| formula | theory | remark | ε(0) |
|---|---|---|---|
| amorphous Se$_{43}$In$_{23}$Ge$_{20}$Sb$_{14}$ | ML-r²SCAN | a learned potential made the glass | 28 |